# Learned estimates of DFT results for known or invented materials

[ML-r²SCAN+rVV10] monolayer WS₂/Ta₂Se interface: unrelaxed work of adhesion = 0.34 J m⁻²
[ML-r²SCAN+rVV10] amorphous Ga₃₀Sb₂₅Se₁₅S₃₀ (at.%) (remark: a learned potential made the glass): mass density ρm = 4.62 g/cm³
[ML-r²SCAN+rVV10] amorphous Si₀.₇₉Al₀.₁₂B₀.₀₉O₀.₉₀₈N₀.₆₅₈ (remark: a learned potential made the glass): energy of formation ΔEf = -2.06 eV atom⁻¹
[ML-PBEsol] BiSn₂Sc₅ (I4/mcm), (1 0 0) face: electron work function = 3.76 eV
[ML-r2SCAN] Sn₆Ti₆HfLuCN₄ (R3m): room-temperature resistivity = 21.6 uOhm cm
[ML-r²SCAN+rVV10] C₅H₉LuN₂O₈ (C222₁): electron effective mass m* = 6.8 m₀
[ML-r2SCAN] film of VPt₂ on BP(001): specific interface energy γi = 1.32 J m⁻²
[ML-r2SCAN] Sr3Ir on amorphous HfSiO4 with 4.5 O/nm² between them (remark: a learned potential made the glass; this method failed a lab check): effective gate work function φm,eff = 3.68 eV